Learned estimates of DFT results for real and hypothetical materials:

Zn3WN4 in Pmn21, C on Zn's site
functional: an ML model of the study of a defect (r²SCAN, against HSE06's band edges, with one trapped carrier's self-interaction removed)
remark: further charges may be stable
defect's formation energy in mid-gap, under the growth that favours it: 4.06 eV

Ag(100) on top of La2Hf2O7(110)
functional: ML-r²SCAN+rVV10 with HSE06 band edges
remark: this method failed a lab check
electron barrier: 2.45 eV

monoclinic Cr7Sb4Te2Au3O24 in P21/c
functional: ML-HSE
predicted band gap: 2.15 eV

P63/mmc Ta2ScC(0001) on P21/m V2O5(001)
functional: ML-r²SCAN+rVV10
remark: this method failed a lab check
work of separation: 5.18 J/m²

monoclinic LiCu3Te2 in C2/m, Nd_Te
functional: ML-r²SCAN with HSE06 band edges
remark: further charges may be stable; 4f levels left out
transition level above valence band (0/-1): 0.49 eV

monoclinic Sr3Nb6GaF22 in P21/c
functional: ML-r²SCAN
static permittivity: 7.7

amorphous Al71Ge20B9 oxide
functional: ML-r²SCAN+rVV10
remark: a learned potential made the glass
density: 3.47 g/cm³

trigonal Cs8O(N3)3(SeO4)F in P3
functional: ML-r²SCAN+rVV10
hole mass: 11.9 m_e

a-S58Se36Si6
functional: ML-r²SCAN+rVV10
remark: a learned potential made the glass
formation energy: -0.02 eV/atom

trigonal BaPaMoO6 in P-31c
functional: ML-r²SCAN
hole mass: 6.4 m_e

a-Si0.44Al0.42Ti0.14O1.26N0.35
functional: ML-r²SCAN
remark: a learned potential made the glass
formation energy: -2.56 eV/atom

tetragonal Ni2Pd3Au(102) surface in P4mm
functional: ML-r²SCAN
work function: 4.85 eV

YN(100) on top of KZnF3(100)
functional: ML-r²SCAN+rVV10 with HSE06 band edges
valence offset (film less substrate): 3.50 eV

a-Si0.51Sr0.41Al0.08O0.91N0.43
functional: an ML model of a learned potential
density: 3.56 g/cm³

Ba3CaGe2O8 in P-3m1, (11-20) surface
functional: ML-r²SCAN
ionization energy: 5.71 eV

tetragonal Rb4Mg3CdSnTe8 in I-42m, temperature: 300
functional: ML-r²SCAN+rVV10
mean lattice thermal conductivity with one isotope of each element at 300 K by the Boltzmann equation in r2SCAN: 0.72 W/(m K)